Estimates, from a fitted model

For each compound: ML-estimated formation energy [eV/atom]; ML-estimated room-temperature thermal conductivity [W/(m K)]; ML-estimated thermal expansion coefficient [10⁻⁶/K]; ML-estimated bulk modulus K [GPa]
AgRuF4 = -1.63 1.6 13 64
Te5S4O22 = -1.27 1.8 15 43.5
B3Ge2 = 0.00 26 7.1 138
Rb2TiI6 (Fm-3m) = -1.26 0.46 38 12.2
RbCa = 0.02 27 45 6.1
BaSe2H2O8 (P21/c) = -1.41 1.4 22 31.7
Cu2SeNi4 = -0.12 26 14 146
Pt6O (P-31m) = -0.10 23 8 265